The following values are all machine-learning estimates of the named functional's results, rather than calculations or measurements. Some random noise has been added.

Note that the ML-predicted HSE06 pair dissociation energy (energy needed to split the neutral pair into isolated neutral defects) for Bi occupying one Se site directly beside a single S atom replacing Se in monolayer WSe2 is 0.1 eV.
In the ML-predicted HSE06 description of one Si atom in place of a host B atom with an extra vanadium atom between lattice sites as its nearest neighbour in zinc-blende BAs, the pair binding strength (energy by which the neutral pair lies below its separate neutral constituents) is about 0.1 eV.
When substitutional Na on the Al site adjacent to Te substituting for O in θ-Al2O3 is treated with ML-predicted HSE06, the binding energy (cost of moving the two defects far apart, all species neutral) is about 3.0 eV.
Using ML-predicted HSE06, we find that the pair binding energy (energy of the isolated neutral defects minus that of the neutral pair) for the Be-on-Si substitution paired with substitutional Ru on the Zr site at nearest-neighbour distance in ZrSiO4 (I41/amd) is 2.04 eV.
Within the ML-predicted HSE06 approximation, the binding energy (drop in energy from two distant neutral defects to one neutral pair) for the 1NN complex of a single vacancy with the Ca_C substitutional defect in C (Fd-3m) takes the value 8.19 eV.
